A fitted model's guesses:

[ML-r²SCAN+rVV10] Ag2MoO4 (110)/Ge (110) interface (remark: this method failed a lab check): W_sep = 1.44 J/m²
[ML-r²SCAN+rVV10] InSn2Bi (space group R3m) (remark: without LO-TO splitting): top zone-centre optical mode = 139 1/cm
[ML-HSE] orthorhombic HfAg2BaS4 (space group I222): ε_inf = 5.65
[ML-r²SCAN] triclinic GaAg2Ba2F12 (space group P-1) (remark: without LO-TO splitting): top zone-centre optical mode = 571 1/cm
[ML-r²SCAN with HSE06 band edges] orthorhombic Be2BaSi2O7 (space group Cmcm), Be_{Ba} (remark: further charges may be stable): (0/-1) defect level above the top of the valence band = 5.94 eV
[ML-r²SCAN] Nb5Si3 on AlN(000-1): γ_int = 2.77 J/m²
[ML-r²SCAN] orthorhombic WYN2 (space group Pnma), (310) slab: E_vac − EF = 3.73 eV
[ML-r²SCAN+rVV10 with HSE06 band edges] Si (100) covered by LiOH (001), lattice match 3: VBO (LiOH relative to Si) = -1.49 eV